Calculated results with some random noise added

Crystal; Space group; Case; Method; Remark; Result
Al2O3; C2/m; C migration by the vacancy mechanism, θ-phase, on O's site, paired with a vacancy of O, charge 0; approximate r²SCAN; r2SCAN's barrier changed by +0.39 eV from the smaller supercell to the larger, so it may not be converged in the cell's size; migration energy along [0 1 0] 3.52 eV
monoclinic zirconium oxide; -; Fe_i diffusion, charge state 0, unpaired electrons: 2; approximate r²SCAN; -; ΔEm for migration in the (1 0 0) plane 2.01 eV
hexagonal lanthanum(III) oxide; -; diffusion of lanthanum-site indium via lanthanum vacancies, charge state -3; approximate r²SCAN; -; ΔEm for migration in the (0 0 1) plane 1.35 eV
germanium; -; Ta_i diffusion, charge state +2, unpaired electrons: 3; approximate r²SCAN; -; barrier to long-range migration in three dimensions 1.47 eV